# A fitted model's guesses for real and hypothetical materials

[ML-r2SCAN with HSE06 band edges] monoclinic AuIn₂GaO₅ [C2/m], oxygen self-interstitial (remark: further charges may be stable): donor level (+1/0) above E_v = 0.48 eV
[ML-r2SCAN+rVV10] amorphous Si₂₅Al₁₂.₃O₅₁.₄N₁₁.₃ (remark: a learned potential made the glass): density = 2.63 g/cm³
[ML-HSE06] monoclinic Sc₄Hf₃Zr [C2/m]: estimated band-gap energy = 0.00 eV
[ML-r2SCAN, from the Fermi surface] rhombohedral Sr₅La₅Bi₄Ru₂ [R3̄m]: direction-averaged plasma frequency = 1.79 eV
[ML-r2SCAN+rVV10] cubic Cd₅Br₆Cl₄ [I2₁3], temperature: 300: κ_L (avg., isotopically pure, 300 K, r2SCAN-BTE) = 0.70 W/(m K)
[ML-r²SCAN] Nb₂Se/H-terminated diamond(110) Schottky junction: interface energy = -0.21 J/m2
[ML-r2SCAN+rVV10] I4/mmm Pt2Si(112) on Ia-3d Gd3Ga5O12(110) (remark: this method failed a lab check): work of separation W_sep = 1.81 J/m2
[an ML model of an optimally tuned hybrid with spin-orbit coupling] orthorhombic FrAgZrSe₃ [Cmcm]: estimated band-gap energy = 1.30 eV
[ML-r²SCAN] trigonal YLa₂As₃ [P3̄m1]: plasma energy ħω_p = 0.91 eV
[ML-RPBE] V3B2 [P4/mbm], (201) surface: E_ads(H) from RPBE = -0.91 eV
[ML-PBEsol] trigonal Ba₂HgF₆ [P3̄m1]: K_0 = 72 GPa
[ML-r2SCAN+rVV10] BaMgS2 [Pmmn], at 300 K: κ_lat without phonon-isotope scattering = 3.5 W/(m K)
[ML-HSE06] monoclinic LiAlSn₂Se₄ [P2₁/c]: estimated band-gap energy = 1.81 eV
[ML-r²SCAN] rhombohedral Ag₂InGa [R3̄m]: plasma energy ħω_p = 8.22 eV
[an ML model of the study of adsorption in HSE06 (starting from r2SCAN's structures)] orthorhombic OsMn₄ [Fmmm], (001) surface plane: HSE06-calculated nitrogen adsorption energy ΔE_N = -1.40 eV
[ML-HSE06] MoO3 [Cc], (31-1) surface, from the bulk band edges: E_vac − E_VBM = 9.45 eV
[ML-r2SCAN+rVV10 with HSE06 band edges] ScCaAuSeS2 [Cmcm], Au vacancy, in the growth that favours it most (remark: further charges may be stable): formation energy with the Fermi level at midgap = -0.10 eV
[ML-r²SCAN] tetragonal Hf₉Ti₈Nb₂N₂₀ [P4₂/mcm]: plasma energy ħω_p = 6.19 eV
[ML-HSE06 on a learned potential's paths] trigonal Ti₂V₄O₉ [P3̄c1], vacancy-mediated titanium self-diffusion, ion charge: 3, path: the easiest: activation barrier for hopping = 1.97 eV
[ML-r²SCAN] amorphous Si₂₈.₇Ti₉.₁O₃₅.₅N₂₆.₇ (remark: a learned potential made the glass): static relative permittivity = 9.1
[ML-r2SCAN+rVV10] amorphous titanium-arsenic-antimony-selenium (25 at.% Ti, 13 at.% As, 14 at.% Sb and 48 at.% Se) (remark: a learned potential made the glass): ΔE_f = -0.62 eV/atom
[ML-r2SCAN+rVV10 with HSE06 band edges] Pm-3m SrTiO3(100) on Fm-3m NdN(100) (remark: 4f levels left out): valence-band edge of SrTiO₃ above that of NdN = -1.86 eV
[ML-r²SCAN] amorphous Al78Si16Na6 oxide (remark: a learned potential made the glass): static relative permittivity = 7.6
[ML-r2SCAN+rVV10 with HSE06 band edges] matlockite-type lead fluorobromide (001) with a silicon carbide (110) (F4̄3m) overlayer: valence-band edge of SiC above that of PbBrF = 1.22 eV
[ML-r2SCAN with HSE06 band edges] dimolybdenum nitride/silicon(110) Schottky junction, with interfacial Cl (remark: this method failed a lab check): Φ_Bn = 0.42 eV
[ML-r2SCAN with HSE06 band edges] monoclinic RaTe₄O₉ [C2/c], antimony atom occupying a tellurium lattice site, growth conditions giving the lowest defect formation energy (remark: further charges may be stable): formation energy with the Fermi level at midgap = 0.61 eV
[ML-r2SCAN with HSE06 band edges] orthorhombic SrGeOSe₂ [P2₁2₁2₁], vacancy on the oxygen sublattice, growth conditions giving the lowest defect formation energy (remark: further charges may be stable): formation energy with the Fermi level at midgap = 0.85 eV
[ML-r2SCAN+rVV10 with HSE06 band edges] tantalum nitride (101̄1) (P6̄2m) on tetragonal Zr₃GeO₈(001) (remark: this method failed a lab check): Φ_Bn = 1.43 eV
[ML-r²SCAN] hexagonal Y₂O₂Se [P6₃/mmc]: conduction-band effective mass = 0.63 m_e
[ML-PBEsol+SOC] hexagonal Hf₂O [P6₃/mmc]: electron-phonon resistivity at 300 K = 38.5 μΩ·cm
[ML-HSE06] tetragonal Ga₂SbP [I4̄2d], (102) surface plane, from the bulk band edges: E_vac − E_VBM = 5.13 eV
[ML-r2SCAN+rVV10] orthorhombic K₂Bi₂Ti₃O₁₀ [Aea2], (102) surface plane: E_vac − E_VBM = 5.63 eV